# Output of a DFT surrogate for possibly hypothetical materials (not calculations)

[ML-HSE06 + SOC] Ga₀.₆₈₇₅In₀.₃₁₂₅P/Al₀.₆₂₅In₀.₃₇₅P heterostructure on a (001) GaP substrate (remark: this method failed a lab check): VBO (In₀.₃₁₂₅Ga₀.₆₈₇₅P relative to In₀.₃₇₅Al₀.₆₂₅P) = 0.3 eV